Estimates for ideal, clean interfaces

At the ML-r2SCAN+rVV10 level, P-3m1 TiTe2(0001) on P63/mmc V2AlC(0001) shows a work of interfacial separation of 2.1 J/m².
According to ML-r2SCAN+rVV10, LaSeF(10-10) grown on rhombohedral CuAlO2(01-12) has a work of interfacial separation of 0.57 J/m².
At the ML-r2SCAN+rVV10 level, Cu3Au(111) on MgGa2O4(001) (spinel structure) (remark: this method failed a lab check: a work of adhesion's change between two substrates) shows a work of separation (WoS) of 0.82 J/m².
At the ML-r2SCAN+rVV10 level, Co2Si(101) grown on TiSi2(001) (Fddd) shows a work of interfacial separation of 4.53 J/m².
At the ML-r2SCAN+rVV10 level, Pm-3m LaPb3(110) on Fm-3m Rh(100) shows a work of interfacial separation of 2.98 J/m².
According to ML-r2SCAN+rVV10, PdCu3(111) grown on InF3(0001) (remark: this method failed a lab check: work of separation) has a work of interfacial separation of 0.72 J/m².
According to ML-r2SCAN+rVV10, ScB2(0001) grown on Na2Se(110) (remark: this method failed a lab check: work of separation) has a work of interfacial separation of 1.23 J/m².
At the ML-r2SCAN+rVV10 level, NbP(103) grown on Ti2InN(0001) shows a work of interfacial separation of 4.32 J/m².
According to ML-r2SCAN+rVV10, P-6m2 NbN(10-11) on P63/mmc Co(10-11) has a work of interfacial separation of 4.01 J/m².
According to ML-r2SCAN+rVV10, Pm-3m TaIr3(100) on P4/nmm PbClF(001) (remark: this method failed a lab check: work of separation) has a work of interfacial separation of 0.81 J/m².
At the ML-r2SCAN+rVV10 level, Zn(0001)/MgF2(100) (remark: this method failed a lab check: a work of adhesion's change between two substrates) shows a work of separation (WoS) of 0.24 J/m².
According to ML-r2SCAN+rVV10, Sn(100)/Mo2C(101) (remark: this method has passed no lab check, and failed one on pairs that react) has a work of separation (WoS) of 2.5 J/m².
According to ML-r2SCAN+rVV10, Im-3m W(111) on P63/mmc Ta2GaC(0001) has a work of interfacial separation of 4.92 J/m².
At the ML-r2SCAN+rVV10 level, Au(110) grown on ZrRu(110) shows a work of interfacial separation of 3.36 J/m².
According to ML-r2SCAN+rVV10, Ru7B3(10-10) grown on ScNi2(100) has a work of interfacial separation of 4.51 J/m².
According to ML-r2SCAN+rVV10, cubic La(111) grown on LiGa(111) has a work of interfacial separation of 1.48 J/m².
At the ML-r2SCAN+rVV10 level, PtSb(10-10) grown on Pb2O3(10-1) (remark: this method failed a lab check: work of separation) shows a work of interfacial separation of 1.17 J/m².
At the ML-r2SCAN+rVV10 level, tetragonal GeO2(110) grown on InGaN2(010) [wurtzite (10-10)] shows a work of interfacial separation of 0.92 J/m².
According to ML-r2SCAN+rVV10, Cr2AlC(0001) grown on TiAl3(001) has a work of interfacial separation of 4.74 J/m².
According to ML-r2SCAN+rVV10, Pd(111)/Ru-terminated RuSi(111) (remark: this method has passed no lab check, and failed one on pairs that react) has a work of separation (WoS) of 3.61 J/m².
At the ML-r2SCAN+rVV10 level, Pbcn W2C(111) on R-3m SrZrN2(10-14) (remark: this method failed a lab check: work of separation) shows a work of interfacial separation of 2.9 J/m².
According to ML-r2SCAN+rVV10, InGaN2(100) [wurtzite (11-20)] grown on ScF3(100) has a work of interfacial separation of 1.48 J/m².
According to ML-r2SCAN+rVV10, K2O(111) grown on K3Sb(10-10) has a work of interfacial separation of 0.3 J/m².
According to ML-r2SCAN+rVV10, ZrB2(10-11) grown on RuO2(100) has a work of interfacial separation of 4.28 J/m².